A fitted model's guesses for possibly hypothetical materials (not calculations):

Within ML-r²SCAN, Ca12Ti5Al2W5 (space group Cm) is found to have a universal anisotropy index of 1.04.
Sr3Rh2P (space group R-3c) was studied in ML-r²SCAN, where its Young's modulus equals 64 GPa.
NbPdBi (space group I4/mmm) was studied in ML-r²SCAN, where its interband ε2 (1 eV) equals 31.7.
Within ML-r²SCAN, YZnAuIn (space group R3m) is found to have a states at Fermi level of 0.353 per eV per atom.
Within ML-r2SCAN + SOC, RbY5S8 (space group C2/m) is found to have a conduction spin splitting coefficient α of 0.0000 eV Å.
a Ca(001)/MoO2(100) stack was studied in ML-r2SCAN+rVV10, where its spacing equals 1.23 Å.
The point defect Cr_Hf in Hf3GeO8 (space group P-43m) was studied in ML-r2SCAN with HSE06 band edges (remark: further charges may be stable), where its transition level below conduction band (+1/0) equals 4.79 eV.
TmCuSi (space group P63/mmc) was studied in ML-r²SCAN, where its volume equals 17.7 Å³/atom.
Within ML-r²SCAN, Y5Pd2Cu (space group P-62c) is found to have an interband ε2 (2 eV) of 14.5.
Within ML-r²SCAN, SbP4H12 (space group C2/c) is found to have a density of 1.79 g/cm³.
Within ML-r²SCAN, Ge4Mo3N9 (space group Cmme) is found to have a resistivity times mean free path along worst axis of 366 ×10⁻¹⁶ Ω m².
Within ML-r2SCAN + SOC, Ga7BN8 (space group R3m) is found to have a valence spin splitting of 0.01 meV.
BeAgBiS3 (space group P2_1/m) (at 300 K) was studied in ML-r2SCAN+rVV10, where its median lifetime (heat carriers) equals 5.5 ps.
HfZrSnC (space group P-6m2) was studied in ML-r²SCAN, where its Debye temperature equals 394 K.
Within ML-r²SCAN, MgNi3Al2 (space group P4/mmm) is found to have an elastic constant (C11) of 192 GPa.
Within ML-r²SCAN, HfTaMoIr (space group F-43m) is found to have a Debye temperature of 351 K.